Calculated results with some random noise added

Within approximate r2SCAN, molybdenum diffusing interstitially in aluminum oxide (Al$_2$O$_3$) (C2/m, #12) (θ-phase, +2 charge state, unpaired electrons: 2) is found to have a migration barrier height along [0 1 0] of 0.64 eV.
Within approximate HSE06, an aluminum–sulfur defect pair (AlGa–SN) in gallium nitride (GaN) is found to have a complex binding energy (> 0 is attractive) for neutral defects of -0.44 eV.